# Learned estimates of DFT results (not calculations)

| compound | space group | case | method | result |
|---|---|---|---|---|
| Sr3Bi5W3IO19 | I-42m | at 300 K | ML-DFT-r2SCAN | lattice thermal conductivity κl in the absence of isotopic disorder 0.82 W/m·K |
| malayaite (CaSnSiO₅) | - | (130) slab | ML-r2SCAN+rVV10 | ionization potential 6.26 eV |